Machine-learning estimates, not calculations

{"formula": "monoclinic HfO2", "case": "extra, interstitial C atom beside a F_O substitution", "xc": "ML-estimated HSE06", "remark": "shallow levels aren't counted", "E_C − ε(+2/+1) [eV]": 2.89}